Estimated by a model fitted to DFT

Formula & Theory & Remark & Result \\
\hline
Pm-3m LiTl(100) on Fm-3m InTe(100) & ML-r²SCAN+rVV10 & - & ideal work of separation (W$_{sep}$) 1 J/m² \\
Fm-3m Pt(110) on P213 FeSi(110) & ML-r²SCAN+rVV10 & this method failed a lab check: work of separation & ideal work of separation (W$_{sep}$) 4.4 J/m² \\
monoclinic Co$_2$Al$_9$ (001) on cubic LuNiSb (110) & ML-r²SCAN+rVV10 & this method failed a lab check: work of separation & ideal work of separation (W$_{sep}$) 2.4 J/m² \\
tetragonal Mo$_5$Si$_3$ (110) on orthorhombic Ba$_2$ZnSb$_2$ (010) & ML-r²SCAN+rVV10 & this method failed a lab check: work of separation & ideal work of separation (W$_{sep}$) 1.3 J/m² \\
hexagonal Hf (10$\bar{1}$1) on hexagonal BaAg$_5$ (10$\bar{1}$0) & ML-r²SCAN+rVV10 & - & ideal work of separation (W$_{sep}$) 2.6 J/m² \\
Pm-3m TbMg(110) on I4/mmm Na2HgO2(110) & ML-r²SCAN+rVV10 & this method failed a lab check: work of separation & ideal work of separation (W$_{sep}$) 2.3 J/m² \\
CsCl-type TiRe (110) on pyrite-type PdAs$_2$ (110) & ML-r²SCAN+rVV10 & - & ideal work of separation (W$_{sep}$) 3.6 J/m² \\
P6/mmm NdGa2(10-11) on Im-3m Fe(110) & ML-r²SCAN+rVV10 & - & ideal work of separation (W$_{sep}$) 3.2 J/m² \\
body-centered cubic Na (110) on tetragonal Ta$_3$B$_2$ (110) & ML-r²SCAN+rVV10 & - & ideal work of separation (W$_{sep}$) 1.6 J/m² \\
trigonal IrGe$_4$ (0001) on A15 Cr$_3$Si (100) & ML-r²SCAN+rVV10 & - & ideal work of separation (W$_{sep}$) 3.9 J/m² \\
rhombohedral Bi (0001) on triclinic Bi$_4$O$_7$ (010) & ML-r²SCAN+rVV10 & this method failed a lab check: work of separation & ideal work of separation (W$_{sep}$) 0.3 J/m² \\
hexagonal TaB$_2$ (0001) on B35 CoSn (10$\bar{1}$0) & ML-r²SCAN+rVV10 & - & ideal work of separation (W$_{sep}$) 4.4 J/m² \\
α-Ta (100) on cubic VN (100) & ML-r²SCAN+rVV10 & - & ideal work of separation (W$_{sep}$) 3.6 J/m² \\
cubic CoSi (100) on TaN (10$\bar{1}$0) (P$\bar{6}$2m) & ML-r²SCAN+rVV10 & - & ideal work of separation (W$_{sep}$) 3.5 J/m² \\
R-3m KNdS2(0001) on Fm-3m Mg2Sn(111) & ML-r²SCAN+rVV10 & - & ideal work of separation (W$_{sep}$) 0.4 J/m² \\
Zn(0001) on MoO2(−101) (tugarinovite structure) & ML-r²SCAN+rVV10 & this method has passed no lab check, and failed one on pairs that react & separation work 0.8 J/m² \\
antifluorite Na$_2$O (110) on trigonal Ag$_2$BaS$_2$ (0001) & ML-r²SCAN+rVV10 & - & ideal work of separation (W$_{sep}$) 1 J/m² \\
cubic Rb$_3$AuO (110) on C-type Gd$_2$O$_3$ (110) & ML-r²SCAN+rVV10 & - & ideal work of separation (W$_{sep}$) 1.6 J/m² \\
L21 Co$_2$FeSi (110) on perovskite NdGaO$_3$ (001) & ML-r²SCAN+rVV10 & this method failed a lab check: work of separation & ideal work of separation (W$_{sep}$) 1.9 J/m² \\
L12 ScRh$_3$ (100) on cubic SrSe (100) & ML-r²SCAN+rVV10 & this method failed a lab check: work of separation & ideal work of separation (W$_{sep}$) 1.5 J/m² \\
tetragonal NbAs (103) on hexagonal YB$_2$ (11$\bar{2}$0) & ML-r²SCAN+rVV10 & - & ideal work of separation (W$_{sep}$) 2.1 J/m² \\
Cmcm HfSi2(010) on Cmcm Ca3VN3(100) & ML-r²SCAN+rVV10 & this method failed a lab check: work of separation & ideal work of separation (W$_{sep}$) 1.9 J/m² \\
cubic GaP (110) on hexagonal LiO (11$\bar{2}$0) & ML-r²SCAN+rVV10 & - & ideal work of separation (W$_{sep}$) 0.8 J/m² \\
P6/mmm YGa2(0001) on R-3m Ca2PI(0001) & ML-r²SCAN+rVV10 & this method failed a lab check: work of separation & ideal work of separation (W$_{sep}$) 0.9 J/m² \\